# ML estimates (not first-principles results)

CoMg3 (212) (P4_2/mnm) by ML-r2SCAN meta-GGA -> isotropic surface stress f (tensile positive) 0.65 N/m
CuMg4O5 (I4/m) by ML-r2SCAN meta-GGA -> specific heat at constant volume at 298 K 0.791 kJ/(kg K)
In3AsP2 (Cc), interstitial H, in the growth that favours it most by ML-r2SCAN+rVV10 with HSE06 band edges (remark: further charges may be stable) -> E_form at the VBM (q = +1) 0.94 eV
RbCAs (P4/nmm), evaluated at temperature T = 300 K by ML-r2SCAN+rVV10 -> c-axis phonon thermal conductivity kph 0.92 W/m-K
PrVO4 (C2/c) by ML-r2SCAN meta-GGA -> intensity of the strongest IR band 1717 km/mol
Cu3Hf2 (Pm) by ML-r2SCAN meta-GGA -> DOS at EF 0.587 per eV per atom
Ca2Mg3Te5Mo5O30 (Fm-3m), evaluated at temperature T = 300 K by ML-r2SCAN+U -> ρc_v 2.34 MJ/(m³ K)
Cs2Ag2ZrTe4 (C222) by ML-r2SCAN+rVV10 and r2SCAN -> max. thickness-mode k² 0.02 %
Mg3TiO8 (R-3m) by ML-r2SCAN+U+rVV10 shifted to the HSE06 gap -> real part of the refractive index at 589 nm with the electric field perpendicular to c 1.85
C6H4O2TaBr (P-1) by ML-r2SCAN+rVV10 -> valence band DOS mass 8.4 m_e
Sc7As3 (P6_3mc) by ML-r2SCAN meta-GGA -> electronic density of states at the Fermi level N(EF) 0.570 per eV per atom
SrZr2Cu6RhW2 (Amm2) by ML-r2SCAN meta-GGA -> E(lowest non-FM order) − E(FM) 0 meV per magnetic atom
BaAgCuGeS4 (I-4) by ML-r2SCAN+rVV10 -> specific heat at constant volume at 298 K 0.361 kJ/(kg K)
NiTaS4 (I41md) by ML-r2SCAN+U -> ρ_calc 5.43 g cm⁻³
Zr3Ti3In6Co10 (Fm-3m) by ML-r2SCAN meta-GGA -> reflectivity at 450 nm 52.9 %
EuBaNaO3 (C2/m) by ML-HSE06 hybrid DFT -> predicted minimum direct band gap 3.21 eV